# Estimates from a network trained on simulations for materials that may not exist

According to ML-r2SCAN+U, Sr2Ca6Mn8O23 (space group Pmm2) has a spin polarization of the current of 97 %.
According to ML-r2SCAN+U, Mn2FePdO6 (space group P-3m1) has a spin polarization of the current of 99 %.
At the ML-r2SCAN+U level, monoclinic Ca₂NiAlS₆ (space group P2₁/c) shows a spin polarization of the current of 93 %.
At the ML-r²SCAN level, tetragonal Fe₄Ni₂SnSi (space group P-4m2) shows a spin polarization of the current of 79 %.
According to ML-r²SCAN, monoclinic Ti₅MnIr₆ (space group C2) has a spin polarization of the current of -6 %.
According to ML-r²SCAN, orthorhombic SrNi₂Ge₂Ru₅Rh₅ (space group Cmc2₁) has a spin polarization of the current of 11 %.
At the ML-r²SCAN level, Zr2CrIr2CuAl2 (space group P-4m2) shows a spin polarization of the current of 30 %.
According to ML-r²SCAN, monoclinic RuPtAs₆ (space group C2/m) has a spin polarization of the current of -2 %.